{"formula": "Pnma CaSnO3(010) on F-43m CuCl(100), fit 2", "xc": "ML-r2SCAN+rVV10", "remark": "this method failed a lab check", "work of separation W_sep [J/m^2]": 1.01}
{"formula": "CaZnF4 (001) on a monoclinic BiVO4 (010) substrate", "xc": "ML-r2SCAN+rVV10", "remark": "this method failed a lab check", "work of separation W_sep [J/m^2]": 1.27}
{"formula": "CuGaSe2 (110) on a La4Ti3O12 (10-14) substrate", "xc": "ML-r2SCAN+rVV10", "remark": "this method failed a lab check", "work of separation W_sep [J/m^2]": 1.05}
{"formula": "Ba2NF (10-14) on an AuSn4 (010) substrate", "xc": "ML-r2SCAN+rVV10", "remark": "this method failed a lab check", "work of separation W_sep [J/m^2]": 1.06}
{"formula": "P63/mmc TaS2(0001) on Pnma LaLuO3(100)", "xc": "ML-r2SCAN+rVV10", "remark": "this method failed a lab check", "work of separation W_sep [J/m^2]": 0.61}
{"formula": "Zr5Si3 (0001) on a ZnTiO3 (0001) substrate", "xc": "ML-r2SCAN+rVV10", "remark": "this method failed a lab check", "work of separation W_sep [J/m^2]": 2.82}
{"formula": "Ni3S2 (01-12) on a K3AuO (110) substrate", "xc": "ML-r2SCAN+rVV10", "remark": "this method failed a lab check", "work of separation W_sep [J/m^2]": 0.72}
{"formula": "Fm-3m NbN(100) on Pnma LaLuO3(100)", "xc": "ML-r2SCAN+rVV10", "remark": "this method failed a lab check", "work of separation W_sep [J/m^2]": 1.67}
{"formula": "MgWO4 (010) on a PdCoO2 (01-15) substrate", "xc": "ML-r2SCAN+rVV10", "remark": "this method failed a lab check", "work of separation W_sep [J/m^2]": 1.30}
{"formula": "Cmce P(010) on Fd-3m LuRh2(110)", "xc": "ML-r2SCAN+rVV10", "remark": "this method failed a lab check", "work of separation W_sep [J/m^2]": 2.71}
{"formula": "CaMg2Bi2 (0001) on a Cu2O (110) substrate", "xc": "ML-r2SCAN+rVV10", "remark": "this method failed a lab check", "work of separation W_sep [J/m^2]": 1.91}
{"formula": "NdSF (001) on a Ca4P2O (001) substrate", "xc": "ML-r2SCAN+rVV10", "remark": "this method failed a lab check", "work of separation W_sep [J/m^2]": 0.75}
{"formula": "BiF3 (100) on a hexagonal La (0001) substrate", "xc": "ML-r2SCAN+rVV10", "remark": "this method failed a lab check", "work of separation W_sep [J/m^2]": 3.50}
{"formula": "Rh (110) on an Y2O3 (110) substrate", "xc": "ML-r2SCAN+rVV10", "remark": "this method failed a lab check", "work of separation W_sep [J/m^2]": 2.14}
{"formula": "P21/c As2Se3(010) on Fm-3m CoSi2(111), fit 3", "xc": "ML-r2SCAN+rVV10", "remark": "this method failed a lab check", "work of separation W_sep [J/m^2]": 0.70}
{"formula": "Gd2Ti2O7 (110) on a ScAuSn (110) substrate", "xc": "ML-r2SCAN+rVV10", "remark": "this method failed a lab check", "work of separation W_sep [J/m^2]": 1.15}
{"formula": "WSi2 (001) on a rhombohedral MoS2 (0001) substrate", "xc": "ML-r2SCAN+rVV10", "remark": "this method failed a lab check", "work of separation W_sep [J/m^2]": 0.62}
{"formula": "TaN (11-20) (P-6m2) on a Ta2AlC (0001) substrate", "xc": "ML-r2SCAN+rVV10", "remark": "this method failed a lab check", "work of separation W_sep [J/m^2]": 4.85}
{"formula": "Ag (100) on a trigonal SiO2 (10-11) substrate, lattice match 2", "xc": "ML-r2SCAN+rVV10", "remark": "this method failed a lab check", "work of separation W_sep [J/m^2]": 1.56}
{"formula": "BeTe (100) on a RbHoSe2 (0001) substrate", "xc": "ML-r2SCAN+rVV10", "remark": "this method failed a lab check", "work of separation W_sep [J/m^2]": 0.21}
{"formula": "SrGd2O4 (001) on a WSe2 (0001) substrate", "xc": "ML-r2SCAN+rVV10", "remark": "this method failed a lab check", "work of separation W_sep [J/m^2]": 0.40}
{"formula": "LiBr (100) on a hexagonal MoTe2 (0001) substrate", "xc": "ML-r2SCAN+rVV10", "remark": "this method failed a lab check", "work of separation W_sep [J/m^2]": 0.25}
{"formula": "PtSe2 (0001) on a K2SO4 (001) substrate", "xc": "ML-r2SCAN+rVV10", "remark": "this method failed a lab check", "work of separation W_sep [J/m^2]": 0.20}
{"formula": "Si (111) on a PbBr2 (001) substrate", "xc": "ML-r2SCAN+rVV10", "remark": "this method failed a lab check", "work of separation W_sep [J/m^2]": 0.92}
{"formula": "C2/m Lu2Si2O7(110) on Fm-3m NaBr(100)", "xc": "ML-r2SCAN+rVV10", "remark": "this method failed a lab check", "work of separation W_sep [J/m^2]": 0.52}
{"formula": "YPt3 (110) on a CuGaS2 (110) substrate", "xc": "ML-r2SCAN+rVV10", "remark": "this method failed a lab check", "work of separation W_sep [J/m^2]": 2.17}
{"formula": "LaH2 (110) on a hexagonal CuAlO2 (10-10) substrate, lattice match 3", "xc": "ML-r2SCAN+rVV10", "remark": "this method failed a lab check", "work of separation W_sep [J/m^2]": 1.01}
{"formula": "BaSrTi2O6 (100) [perovskite (110)] on a RbCl (110) substrate", "xc": "ML-r2SCAN+rVV10", "remark": "this method failed a lab check", "work of separation W_sep [J/m^2]": 0.58}
{"formula": "PtF4 (100) on a CaCd2Sb2 (0001) substrate", "xc": "ML-r2SCAN+rVV10", "remark": "this method failed a lab check", "work of separation W_sep [J/m^2]": 1.95}
{"formula": "ZnF2 (101) on a NaYS2 (0001) substrate", "xc": "ML-r2SCAN+rVV10", "remark": "this method failed a lab check", "work of separation W_sep [J/m^2]": 0.41}
{"formula": "HgF2 (110) on a VH2 (111) substrate, lattice match 3", "xc": "ML-r2SCAN+rVV10", "remark": "this method failed a lab check", "work of separation W_sep [J/m^2]": 2.04}
{"formula": "hexagonal NbN (10-10) on a MgO (100) substrate, lattice match 2", "xc": "ML-r2SCAN+rVV10", "remark": "this method failed a lab check", "work of separation W_sep [J/m^2]": 1.26}